Estimates from a network trained on simulations (not first-principles results)

[ML-r2SCAN with HSE06 band edges] N-terminated diamond(001)/YGa2 interface (remark: this method failed a lab check): n-type Schottky barrier = 3.42 eV
[ML-r2SCAN with HSE06 band edges] Pd5B2 on 3C-SiC(001) (remark: this method failed a lab check): n-type Schottky barrier = 0.61 eV
[ML-r2SCAN with HSE06 band edges] AlGaN2(000-1)/GdB2 interface (remark: this method failed a lab check; 4f levels left out): n-type Schottky barrier = 0.85 eV
[ML-r2SCAN with HSE06 band edges] F-terminated diamond(110)/TiCu interface (remark: this method failed a lab check): n-type Schottky barrier = 1.12 eV
[ML-r2SCAN with HSE06 band edges] AlGaN2(10-10)/CaAl2 interface (remark: this method failed a lab check): n-type Schottky barrier = 1.66 eV
[ML-r2SCAN with HSE06 band edges] AlSb(001)/Er5Ga3 interface (remark: this method failed a lab check; 4f levels left out): n-type Schottky barrier = 0.62 eV
[ML-r2SCAN with HSE06 band edges] CdS(0001)/PdGa interface (remark: this method failed a lab check): n-type Schottky barrier = 0.41 eV
[ML-r2SCAN with HSE06 band edges] GaN(000-1)/HfPd3 interface (remark: this method failed a lab check): n-type Schottky barrier = 1.12 eV
[ML-r2SCAN with HSE06 band edges] Fe3Ge on AlN(0001) (remark: this method failed a lab check): n-type Schottky barrier = 2.39 eV
[ML-r2SCAN with HSE06 band edges] Mg on 4H-SiC(000-1) (remark: this method failed a lab check): n-type Schottky barrier = 1.36 eV
[ML-r2SCAN with HSE06 band edges] AlGaN2(0001)/Ti3Pd5 interface (remark: this method failed a lab check): n-type Schottky barrier = 1.28 eV
[ML-r2SCAN with HSE06 band edges] NbPtSi on InAlP2(001) (remark: this method failed a lab check): n-type Schottky barrier = 1.16 eV
[ML-r2SCAN with HSE06 band edges] AlN(0001)/La3S4 interface (remark: this method failed a lab check): n-type Schottky barrier = 1.20 eV
[ML-r2SCAN with HSE06 band edges] 4H-SiC(0001)/YSn3 interface (remark: this method failed a lab check): n-type Schottky barrier = 1.36 eV
[ML-r2SCAN with HSE06 band edges] InAlAs2(001)/YNi interface (remark: this method failed a lab check): n-type Schottky barrier = 0.21 eV
[ML-r2SCAN with HSE06 band edges] PdCu on AlGaAs2(001) (remark: this method failed a lab check): n-type Schottky barrier = 0.95 eV
[ML-r2SCAN with HSE06 band edges] 6H-SiC(000-1)/Ca interface (remark: this method failed a lab check): n-type Schottky barrier = 2.35 eV
[ML-r2SCAN with HSE06 band edges] AlGaN2(10-10)/IrSi interface (remark: this method failed a lab check): n-type Schottky barrier = 1.71 eV
[ML-r2SCAN with HSE06 band edges] 6H-SiC(000-1)/V3Pd interface (remark: this method failed a lab check): n-type Schottky barrier = 1.04 eV
[ML-r2SCAN with HSE06 band edges] In2AsP(001)/Ti2Ga3 interface (remark: this method failed a lab check): n-type Schottky barrier = -0.07 eV
[ML-r2SCAN with HSE06 band edges] V3Si on 4H-SiC(0001) (remark: this method failed a lab check): n-type Schottky barrier = 0.93 eV
[ML-r2SCAN with HSE06 band edges] diamond(110)/AuGa interface (remark: this method failed a lab check): n-type Schottky barrier = 4.19 eV
[ML-r2SCAN with HSE06 band edges] ZrN on Si(001) (remark: this method failed a lab check): n-type Schottky barrier = 0.49 eV
[ML-r2SCAN with HSE06 band edges] O-terminated diamond(111)/Lu3Si5 interface (remark: this method failed a lab check): n-type Schottky barrier = 3.43 eV
[ML-r2SCAN with HSE06 band edges] Nb on O-terminated diamond(001) (remark: this method failed a lab check): n-type Schottky barrier = 3.45 eV
[ML-r2SCAN with HSE06 band edges] Ti4P3 on N-terminated diamond(001) (remark: this method failed a lab check): n-type Schottky barrier = 3.43 eV
[ML-r2SCAN with HSE06 band edges] BaSi on GaN(000-1) (remark: this method failed a lab check): n-type Schottky barrier = 1.29 eV
[ML-r2SCAN with HSE06 band edges] BeTe(110)/VSi2 interface (remark: this method failed a lab check): n-type Schottky barrier = 1.76 eV
[ML-r2SCAN with HSE06 band edges] Hf3Rh5 on In2AsP(001) (remark: this method failed a lab check): n-type Schottky barrier = -0.02 eV
[ML-r2SCAN with HSE06 band edges] AlN(10-10)/IrO2 interface (remark: this method failed a lab check): n-type Schottky barrier = 3.71 eV
[ML-r2SCAN with HSE06 band edges] Si(001)/Pd3Sn interface, with interfacial In (remark: this method failed a lab check): n-type Schottky barrier = 0.61 eV
[ML-r2SCAN with HSE06 band edges] CdTe(110)/TiAl2 interface (remark: this method failed a lab check): n-type Schottky barrier = 0.03 eV